A fitted model's guesses for possibly hypothetical materials.

Li6Be2O5 (space group P42/mnm) | ML-r²SCAN | effective mass of holes 3.2 m_e